| formula | theory | remark | n-type barrier height [eV] |
|---|---|---|---|
| CdS(0001) covered by YCu$_5$ | ML-r²SCAN with HSE06 band edges | this method failed a lab check | -0.31 |
| O-terminated diamond(001) covered by Zr$_3$In | ML-r²SCAN with HSE06 band edges | this method failed a lab check | 3.20 |
| GaSb(110) covered by La$_2$Ni$_3$ | ML-r²SCAN with HSE06 band edges | this method failed a lab check | 0.30 |
| SiGe(001) covered by TaAl$_3$ | ML-r²SCAN with HSE06 band edges | this method failed a lab check | 0.55 |
| InAlP$_2$(001) covered by Mo$_2$B | ML-r²SCAN with HSE06 band edges | this method failed a lab check | 1.04 |
| GaN(0001) covered by Ti$_3$Ga | ML-r²SCAN with HSE06 band edges | this method failed a lab check | 0.78 |
| YAg on Si(110), with segregated S | ML-r²SCAN with HSE06 band edges | this method failed a lab check | 0.37 |
| 6H-SiC(0001) covered by LaSi | ML-r²SCAN with HSE06 band edges | this method failed a lab check | 0.75 |
| Si(001) covered by YRh, with Pd segregation | ML-r²SCAN with HSE06 band edges | this method failed a lab check | 0.36 |
| GaSb(001) covered by MoB | ML-r²SCAN with HSE06 band edges | this method failed a lab check | 0.40 |
| Pd2Ge on β-Ga2O3(100) | ML-r²SCAN with HSE06 band edges | this method failed a lab check | 0.68 |
| Ge(110) covered by Be$_5$Au | ML-r²SCAN with HSE06 band edges | this method failed a lab check | 0.60 |
| AuGa2 on GaN(10-10) | ML-r²SCAN with HSE06 band edges | this method failed a lab check | 1.01 |
| CdTe(001) covered by TiIr | ML-r²SCAN with HSE06 band edges | this method failed a lab check | 0.44 |
| InGaAs$_2$(001) covered by NbC | ML-r²SCAN with HSE06 band edges | this method failed a lab check | -0.17 |
| ZnO(0001) covered by TiNi$_2$Ga | ML-r²SCAN with HSE06 band edges | this method failed a lab check | -0.83 |